Crystal, Space group, Case, Theory, Result
TaAlFe3Ge, P63mc, (10-11) surface, ML-r2SCAN+rVV10, surface energy σ 2.57 J/m²
BaCrWO6, C2, -, ML-r2SCAN+U and HSE06, static relative permittivity 19.3